Output of a DFT surrogate for real and hypothetical materials.

At the ML-r²SCAN level, BaMg5Zn2 (space group Immm, orthorhombic) shows a bulk modulus of 35 GPa.
According to ML-r²SCAN+rVV10, without spin-orbit coupling, averaged at 300 K, over all directions, SrCa2N2 (space group P2_1, monoclinic) has a mean hole mass of 3 mₑ.
At the ML-r²SCAN+rVV10 with HSE06 band edges level, a P2_1/m Ir4Si5 (001) contact on Fm-3m SrTe (100) (remark: this method failed a lab check) shows an electron barrier of 0.9 eV.
At the ML-r²SCAN+rVV10 level, TiN (001)/GaPO4 (01−12) (remark: this method failed a lab check) shows a work of separation of 1.2 J/m².
At the ML model of the study of adsorption in HSE06+D4 (starting from r²SCAN's structures) level, the Ba2AuScO4 (001) surface (space group P4/mmm, tetragonal) shows an adsorption energy of CO by HSE06+D4 of -0.9 eV.
According to ML-HSE, CPN3 (space group P2_12_12_1, orthorhombic) has a predicted band gap of 4.4 eV.
At the ML-r²SCAN level, the Zr5MnN3 (111) surface (space group P4/mmm, tetragonal) shows a surface energy of 2.0 J/m².
According to ML-r²SCAN+rVV10, InGaSi2Te (space group Imma) has an energy of formation of -0.1 eV per atom.
At the ML-r²SCAN+rVV10 level, non-crystalline Te0.52Sb0.32Se0.16 (remark: a learned potential made the glass) shows a Young's modulus of 21 GPa.
According to ML-r²SCAN0, ordered Ba2.75Ca0.25MgO4 (space group I4/mmm, tetragonal) has an energy of formation of -2.8 eV per atom.
According to ML-r²SCAN+rVV10, a film of P6_3/mmc Ti2AlN (0001) on R-3m MgCN2 (01-12) (remark: this method failed a lab check) has a work of separation of 1.8 J/m².
According to ML-HSE, Ta3BiO9 (space group P2_1/m, monoclinic) has a predicted band gap of 4.3 eV.
At the ML-r²SCAN with hybrid band edges level, the Ta0.6Si0.4O1.67N0.42/Si interface (remark: a learned potential made the glass; this method failed a lab check) shows an electron barrier of 0.7 eV.
According to ML-r²SCAN and r²SCAN+rVV10, Fr2CsLu2F9 (space group R-3c, rhombohedral) has a static permittivity of 8.
At the ML-r²SCAN level, Ta2Au (space group Fmmm) shows an energy of formation of -0.1 eV per atom.
According to ML-r²SCAN, MoRhPd2 (space group I-4m2, tetragonal) has an energy of formation of -0.1 eV per atom.
At the ML-HSE level, the (10-2) surface of CsK2BP2 (space group C2/c) (from the bulk band edges) shows an ionization potential of 3.2 eV.
According to ML-r²SCAN, YScGa (space group P-62m) has a predicted band gap of 0.0 eV.
According to ML-r²SCAN, amorphous Si44Al33Y12Ta11 oxynitride with 37% N (remark: a learned potential made the glass) has a predicted gap with tail states of 3.0 eV.
According to an ML model of the study of a defect (r²SCAN, against HSE06's band edges), the Mo_B defect in AlB7 (space group Imma, orthorhombic) (remark: further charges may be stable) has a defect's formation energy in mid-gap, under the growth that favours it of 5.6 eV.
According to ML-r²SCAN, Ra2Re4Ge2O11 (space group P1, triclinic) has a hole mass of 3.2 m_e.
At the ML-GGA-PBEsol level, the (100) surface of Th4Ge3N2 (space group I4/mmm) shows a work function of 3.3 eV.
At the ML-r²SCAN level, barium gadolinium fluoride (space group Cmcm, orthorhombic) shows a hole mass of 9 m_e.
According to ML-r²SCAN, the (11-21) surface of BaIrV2O8 (space group P-3) has an ionization potential of 6.2 eV.
At the ML-r²SCAN level, amorphous Ti36Sc35Si29 oxide (remark: a learned potential made the glass) shows a formation energy of -3.2 eV/atom.
At the ML-r²SCAN level, the KFe2Si2 (001) surface (space group I4/mmm, tetragonal) shows a work function of 1.4 eV.
According to ML-r²SCAN+rVV10, GdLa2Bi3 (space group Immm, orthorhombic) has a bulk modulus of 54 GPa.
At the ML-HSE level, Li4ScHf2N5 (space group P2_1/c, monoclinic) shows a predicted band gap of 2.4 eV.
At the ML-HSE06 + SOC level, the InxGa1−xAs (x = 0.875)/Al0.875Ga0.125As0.6875Sb0.3125 heterojunction, coherently strained to (001)-oriented Si0.25Ge0.75 (remark: this method failed a lab check) shows an electron barrier from the first layer into the second of 0.7 eV.
According to ML-DD-RSH-CAM, the Ag_In defect in ordered InAs0.5P0.5 (space group I-42d, tetragonal) (remark: further charges may be stable) has a transition level above valence band (0/-1) of 0.3 eV.
At the ML-r²SCAN+U+rVV10 level, Ti3I4BrCl3 (space group P-1) shows a hole mass of 6 m_e.
According to ML-r²SCAN, Ca3Ga2As4 (space group Pnnm, orthorhombic) (remark: without LO-TO splitting) has a top optical phonon of 274 cm⁻¹.